# Machine-learning estimates for known or invented materials

Fm-3m Li2Se(111) on I41/amd NbBO4(100); ML-r2SCAN+rVV10 with HSE06 band edges; valence-band offset (Li2Se minus NbBO4): 3.2 eV
BAs (111)B/BaTe3 (100) stack; ML-r2SCAN+rVV10 with HSE06 band edges; valence-band offset (BAs minus BaTe3): 0.4 eV
tetragonal BaTiO3 (100)/rhombohedral Rb2O (10-14) stack; ML-r2SCAN+rVV10 with HSE06 band edges; valence-band offset (BaTiO3 minus Rb2O): -0.8 eV
PrN (100)/BaMg2As2 (0001) stack; ML-r2SCAN+rVV10 with HSE06 band edges (remark: 4f levels left out); valence-band offset (PrN minus BaMg2As2): -0.2 eV
MgV2O6 (001)/SiC (110) (F-43m) stack; ML-r2SCAN+rVV10 with HSE06 band edges; valence-band offset (MgV2O6 minus SiC): -2.1 eV
Fm-3m NaF(100) on Immm Li2PdO2(001), fit 2; ML-r2SCAN+rVV10 with HSE06 band edges; valence-band offset (NaF minus Li2PdO2): -4.3 eV
SrCu2O2 (100)/Ca2Si (100) stack; ML-r2SCAN+rVV10 with HSE06 band edges; valence-band offset (SrCu2O2 minus Ca2Si): -2.1 eV
AuI (001)/AlInAs2 (100) [zincblende (110)] stack, lattice match 3; ML-r2SCAN+rVV10 with HSE06 band edges; valence-band offset (AuI minus AlInAs2): 0.0 eV